## La₄C₃ (No. 220)
ML-r2SCAN, quasi-harmonic to first order results
r2SCAN-calculated average linear thermal expansivity at T = 300 K: 11.4 ppm/K

## Ba₁₆Si₉Ge₃O₄₀ (No. 81)
ML-r2SCAN results
average linear thermal expansion coefficient at 300 K: 10.4 ppm/K

## ZnSrO₂ (No. 152)
ML-r2SCAN results
average linear thermal expansion coefficient at 300 K: 8.7 ppm/K

## V₂NaSbO₈ (No. 12)
ML-r2SCAN, quasi-harmonic to first order results
r2SCAN-calculated average linear thermal expansivity at T = 300 K: 12.0 ppm/K